The numbers that follow are not calculations or measurements: all are machine-learned estimates of what the specified method would give. Some random noise has been added.

The surrogate r2SCAN result for the interfacial work of separation (both surfaces relaxed, impurity retained by the one that binds it more strongly) of the Cr(110)/Fe2P-type Pd2Si(10-11) boundary decorated with a sheet density of 2.3e14 F atoms per cm² (remark: not checked against measurements) is 2.4 J/m².
Result for an overlayer of Ag(111) on TaN(10-11) (ε-TaN structure) with B at a coverage of 1.05 ML at the buried interface (remark: this method has passed no lab check, and failed one on pairs that react), surrogate r2SCAN+rVV10 level, work of separation (relaxed, with the impurity staying on whichever surface gives the lower energy): 1.2 J/m2.
Result for an extra N atom between lattice sites and the Te vacancy in adjacent positions in the zinc-blende ZnTe lattice, surrogate HSE06 level, pair binding energy (neutral charge states, negative if unbound): 5.0 eV.
The surrogate HSE06 pair stabilization energy (energy saved by combining two neutral defects into a neutral complex) for a vacancy on the S sublattice in the first coordination shell of a single Ni adatom in monolayer WS2 is 2.48 eV.
The defect-pair binding energy obtained with surrogate HSE06 for a defect pair in ZnS with Fe at a site normally held by Zn next to interstitial Ti (remark: all defects neutral) is 3.1 eV.
Property: incremental interstitial binding energy; system: the defect in Ge made by adding the Nb_i defect to a dopant-vacancy complex of composition Mg2V (remark: all defects neutral); surrogate HSE06 value: 2.5 eV.
[surrogate HSE06] The interstitial binding energy (relative to the existing neutral cluster and a distant neutral interstitial, positive if bound) for silicon containing Ag at an interstitial site attached to the Te4V complex is 0.8 eV.
Surrogate r2SCAN+rVV10 relaxed separation energy per unit area for the V(110)/fluorite-type PbF2(111) junction incorporating N at 10.0 atoms per nm² (remark: this method failed a lab check: a work of adhesion's change between two substrates): 0.6 J/m².
Next is substitutional P on the Ge site placed at the amorphous PrYO3-on-Ge(001) interface (remark: an idealized interface; a learned potential made the glass), where surrogate r2SCAN puts the minimum segregation energy (interface minus semiconductor interior, at the most favourable site) at -1.22 eV.
Method: surrogate HSE06; property: binding energy (energy released when two neutral defects form a neutral pair); structure: Ru on the Si sublattice paired with a single Pt interstitial at nearest-neighbour distance in Si; value: about 1.6 eV.
